Estimated by a model fitted to DFT

ML-estimated r²SCAN+rVV10 run on film of Cmcm ScSi (010) on P6₃mc MoN (101̄1) finished: work of separation (WoS) = 2.69 J m⁻²